Learned estimates of DFT results for known or invented materials:

Calculations on Zr2GePtSe2S6 (space group Cm) with ML-r2SCAN+rVV10 shifted to the HSE06 gap yield an onset of direct absorption at 1 per μm of 1.6 eV.
With ML-r2SCAN+U shifted to the HSE06 gap, we obtain for LaTeMo₂O₈ (space group No. 82) an onset of direct absorption at 1 per μm of 1.7 eV.
With ML-r2SCAN+rVV10 shifted to the HSE06 gap, we obtain for Cs₃Y₃GeS₈ (space group No. 166) an onset of direct absorption at 1 per μm of 1.7 eV.
Calculations on BaTeO3 (space group P21/m) with ML-r2SCAN+rVV10 shifted to the HSE06 gap yield an onset of direct absorption at 1 per μm of 4.0 eV.
Calculations on ordered Cd₀.₂₅Mg₀.₇₅S (space group No. 215) with ML-r2SCAN shifted to the HSE06 gap yield an onset of direct absorption at 1 per μm of 3.8 eV.
Calculations on CaTa₂F₁₂ (space group No. 8) with ML-r2SCAN+rVV10 shifted to the HSE06 gap yield an onset of direct absorption at 1 per μm of 8.2 eV.
With ML-r2SCAN+rVV10 shifted to the HSE06 gap, we obtain for Ba₂Sr₃Sn₃Te₉As₂S₄ (space group No. 9) an onset of direct absorption at 1 per μm of 1.6 eV.
Calculations on Na₃Li₃SbP (space group No. 194) with ML-r2SCAN shifted to the HSE06 gap yield an onset of direct absorption at 1 per μm of 1.8 eV.
With ML-r2SCAN shifted to the HSE06 gap, we obtain for CaSeO4 (space group R-3m) an onset of direct absorption at 1 per μm of 6.4 eV.
With ML-r2SCAN+rVV10 shifted to the HSE06 gap, we obtain for MgWMoN₄H₂ (space group No. 156) an onset of direct absorption at 1 per μm of 2.3 eV.
Calculations on BaSr2Sc3Cr3O12 (space group Pnma) with ML-r2SCAN shifted to the HSE06 gap yield an onset of direct absorption at 1 per μm of 4.3 eV.
With ML-r2SCAN+rVV10 shifted to the HSE06 gap, we obtain for RbPd2S3 (space group R-3m) an onset of direct absorption at 1 per μm of 1.8 eV.
With ML-r2SCAN shifted to the HSE06 gap, we obtain for Ag2GaInS4 (space group P21) an onset of direct absorption at 1 per μm of 2.0 eV.
With ML-r2SCAN shifted to the HSE06 gap, we obtain for K6NbAlV2O12 (space group P-1) an onset of direct absorption at 1 per μm of 5.1 eV.
With ML-r2SCAN+U shifted to the HSE06 gap, we obtain for TmTiO₃ (space group No. 121) an onset of direct absorption at 1 per μm of 2.3 eV.
Calculations on Gd₃Y₂Ga₃O₁₂ (space group No. 230) with ML-r2SCAN shifted to the HSE06 gap yield an onset of direct absorption at 1 per μm of 5.3 eV.
Calculations on La₁₂CeSbO₂₄ (space group No. 4) with ML-r2SCAN shifted to the HSE06 gap yield an onset of direct absorption at 1 per μm of 2.7 eV.
With ML-r2SCAN shifted to the HSE06 gap, we obtain for Ag4SnTeRh4S12 (space group P1) an onset of direct absorption at 1 per μm of 1.3 eV.
Calculations on Rb₆I₅Cl (space group No. 12) with ML-r2SCAN+rVV10 shifted to the HSE06 gap yield an onset of direct absorption at 1 per μm of 5.0 eV.
Calculations on Zn₂CrSnO₆ (space group No. 123) with ML-r2SCAN+U shifted to the HSE06 gap yield an onset of direct absorption at 1 per μm of 2.3 eV.
With ML-r2SCAN+rVV10 shifted to the HSE06 gap, we obtain for Rb₂Zn₂SbP (space group No. 187) an onset of direct absorption at 1 per μm of 1.0 eV.
With ML-r2SCAN shifted to the HSE06 gap + SOC, we obtain for CaScO(PO₄) (space group No. 2) an onset of direct absorption at 1 per μm of 6.2 eV.
With ML-r2SCAN+rVV10 shifted to the HSE06 gap, we obtain for C20H23N3O7 (space group P1) an onset of direct absorption at 1 per μm of 3.1 eV.
Calculations on C₃₀H₃₅V₃O₄ (space group No. 1) with ML-r2SCAN+rVV10 shifted to the HSE06 gap yield an onset of direct absorption at 1 per μm of 3.2 eV.